Estimates for ideal, clean interfaces

Compound, Method, Interface separation energy [J/m2]
trigonal SnS2 (0001)/rhombohedral CsICl2 (01-12), ML-predicted r²SCAN+rVV10, 0.15
orthorhombic BiTi8O7 (010)/tetragonal Pt2Si (100), ML-predicted r²SCAN+rVV10, 2.6